Approximate values from a learned model (not first-principles results)

Formula; Space group; Functional; Result
orthorhombic ZnCuTe2O7; Ama2; ML-r²SCAN; direction-averaged coefficient of linear thermal expansion (CLTE) at 300 K 8.2 10⁻⁶/K
trigonal MnCr25Si30; P312; ML-r2SCAN, quasi-harmonic to first order; average linear CTE at 300 K (r2SCAN) 8.3 10⁻⁶/K
orthorhombic BaSrPdO3; Imm2; ML-r²SCAN; direction-averaged coefficient of linear thermal expansion (CLTE) at 300 K 12.1 10⁻⁶/K
TaRhC2; P-421m; ML-r2SCAN, quasi-harmonic to first order; average linear CTE at 300 K (r2SCAN) 5.4 10⁻⁶/K